Estimated by a model fitted to DFT

compound & theory & remark & work of separation [J/m^2] \\
\hline
film of Ti6O(10-10) [P-31c] on ZnO(10-10) [P63mc] & ML-predicted r2SCAN+rVV10 & this method failed a lab check: work of separation & 3.37 \\